ML estimates (not calculations):

crystal, functional, remark, E_v(film) - E_v(substrate) [eV]
ScNiSb (110) (F-43m)/Mg2V2O7 (001) (P-1) stack, ML-r2SCAN+rVV10 with HSE06 band edges, -, 3.88
P4/nmm BaHCl(001) on Fm-3m LiI(100), ML-r2SCAN+rVV10 with HSE06 band edges, -, -0.42
C (100) (Fd-3m)/TiO2 (100) (P42/mnm) stack, ML-r2SCAN+rVV10 with HSE06 band edges, -, 1.81
"Sm2O2Se (01-11) (P-3m1)/Au2O3 (010) (Fdd2) stack, lattice match 2", ML-r2SCAN+rVV10 with HSE06 band edges, 4f levels left out, 0.84
As2Se3 (010) (P21/c)/Sc2S3 (001) (Fddd) stack, ML-r2SCAN+rVV10 with HSE06 band edges, -, 0.04
"NiTiO3 (0001) (R-3)/Cu2ZnSnS4 (001) (I-4) stack, lattice match 2", ML-r2SCAN+rVV10 with HSE06 band edges, -, -1.76
ZnSb2O6 (100) (P42/mnm)/WS2 (0001) (P63/mmc) stack, ML-r2SCAN+rVV10 with HSE06 band edges, -, -3.20
Er2O2Se (0001) (P-3m1)/SiO2 (01-11) (P3221) stack, ML-r2SCAN+rVV10 with HSE06 band edges, 4f levels left out, 3.53
MoS2 (0001) (P63/mmc)/TeO2 (110) (P41212) stack, ML-r2SCAN+rVV10 with HSE06 band edges, -, 0.57
BaF2 (111) (Fm-3m)/ZnWO4 (010) (P2/c) stack, ML-r2SCAN+rVV10 with HSE06 band edges, -, -1.85
"SbI3 (10-11) (R-3)/AgInS2 (103) (I-42d) stack, lattice match 2", ML-r2SCAN+rVV10 with HSE06 band edges, -, -0.29
"Cc Cu2GeSe3(010) on R-3m RbHoS2(11-20), fit 2", ML-r2SCAN+rVV10 with HSE06 band edges, 4f levels left out, 1.33
Fm-3m MgO(100) on P3221 CaIr2P2(10-10), ML-r2SCAN+rVV10 with HSE06 band edges, -, -3.52
KN3 (100) (I4/mcm)/CuInS2 (101) (I-42d) stack, ML-r2SCAN+rVV10 with HSE06 band edges, -, -1.80
P63mc BeO(10-10) on I4/mmm Sr3Ti2O7(001), ML-r2SCAN+rVV10 with HSE06 band edges, -, -1.12
"F-43m InP(110) on R-3m Sr2NBr(10-14), fit 2", ML-r2SCAN+rVV10 with HSE06 band edges, -, 0.15
P-43n Ag3PO4(110) on Fd-3m Ge(110), ML-r2SCAN+rVV10 with HSE06 band edges, -, -1.63
Zr3GeO8 (001) (I-42m)/Ba4Sb2O (001) (I4/mmm) stack, ML-r2SCAN+rVV10 with HSE06 band edges, -, -4.24
Cmc21 SrBi2Ta2O9(110) on P63mc BeO(11-20), ML-r2SCAN+rVV10 with HSE06 band edges, -, 0.57
LiCl (100) (Fm-3m)/PtF4 (010) (Fdd2) stack, ML-r2SCAN+rVV10 with HSE06 band edges, -, 1.00
C2/m MgV2O6(201) on P63/mmc InSe(0001), ML-r2SCAN+rVV10 with HSE06 band edges, -, -3.46
Fm-3m RbCl(100) on P63/mmc InSe(0001), ML-r2SCAN+rVV10 with HSE06 band edges, -, -1.47
InI (001) (Cmcm)/YFeO3 (100) (Pnma) stack, ML-r2SCAN+rVV10 with HSE06 band edges, -, 2.27
ThCl4 (001) (I41/amd)/CsAuCl3 (001) (I4/mmm) stack, ML-r2SCAN+rVV10 with HSE06 band edges, -, -2.20